Surrogate-model predictions

tetragonal SrGa4 (112)/orthorhombic YCuS2 (100) stack
functional: ML-predicted r2SCAN+rVV10
remark: this method failed a lab check: work of separation
work of separation: 0.67 J/m²

cubic YPt3 (111)/antifluorite Li2O (111) stack
functional: ML-predicted r2SCAN+rVV10
remark: this method failed a lab check: work of separation
work of separation: 1.12 J/m²

Be (0001)/baddeleyite-structured HfO2 (001) stack
functional: ML-predicted r2SCAN+rVV10
remark: this method failed a lab check: a work of adhesion's change between two substrates
work of separation: 1.31 J/m²

P63/mmc Ru(0001) on R-3c IrF3(10-11)
functional: ML-predicted r2SCAN+rVV10
remark: this method failed a lab check: work of separation
work of separation: 2.33 J/m²

I41/amd TiO2(112) on Pbcn Rh2O3(100)
functional: ML-predicted r2SCAN+rVV10
work of separation: 2.03 J/m²

orthorhombic ZrSi (010)/rhombohedral TlBiS2 (10-14) stack
functional: ML-predicted r2SCAN+rVV10
remark: this method failed a lab check: work of separation
work of separation: 1.02 J/m²

rutile RuO2 (110)/tetragonal Ba2PbO4 (110) stack
functional: ML-predicted r2SCAN+rVV10
remark: this method failed a lab check: work of separation
work of separation: 1.63 J/m²

Fm-3m LiH(100) on Pmn21 Ag3PS4(010)
functional: ML-predicted r2SCAN+rVV10
work of separation: 0.4 J/m²